ML-r2SCAN+rVV10 gives MoTe2(0001) [P63/mmc] grown on BeSe(110) [F-43m] (remark: this method failed a lab check) a work of separation of 0.24 J/m².
ML-r2SCAN+rVV10 with HSE06 band edges gives Pt(001) on LaAlO3(10−14) (rhombohedral perovskite structure) an electron barrier of 2.37 eV.
ML-r2SCAN gives a rhombohedral Er3InS6(8-3-52) slab [No. 148] (remark: 4f levels left out) an ionization energy of 5.90 eV.
ML-r2SCAN predicts that Co and Mn on each other's sites in MnCoSi [P3m1] (charge: 0) has an energy to exchange two nearby atoms of 0.19 eV.
ML-r2SCAN predicts that a tetragonal Hf4Sc2Mn2AlS(101) slab [No. 127] has a surface energy of 1.70 J/m2.
ML-r2SCAN predicts that tetragonal Co2IrSi [No. 119] has an estimated band gap of 0.00 eV.
ML-r2SCAN+rVV10 gives triclinic C7H7TaO5S [No. 2] a hole mass of 5.3 m_e.
ML-r2SCAN+U and HSE06 predicts that Ca5Zn4V6O24 [I4122] has an electronic permittivity of 3.75.
an ML model of a dielectric-dependent hybrid+SOC gives the Ba0.5Pb0.5HfO3–SrSnO3 heterointerface, strained to BaTiO3 (001) (remark: this method failed a lab check) an electron barrier from the first layer into the second of -0.65 eV.
ML-r2SCAN+rVV10 gives amorphous N88Y12 oxide (remark: a learned potential made the glass) a Young's modulus of 40.2 GPa.
ML-r2SCAN predicts that a dilute Mo dopant in cubic Ag [No. 225] has a heat of solution from its element of 2.63 eV.
ML-r2SCAN with HSE06's shift gives amorphous S62P24Na14 oxide (remark: a learned potential made the glass; this method failed a lab check) an estimated Tauc gap of 6.72 eV.